ML estimates for possibly hypothetical materials:

Calculations on the 1L-PtS2/TaS2 interface with ML-r2SCAN+rVV10 yield a Wad (unrelaxed) of 0.29 J m⁻².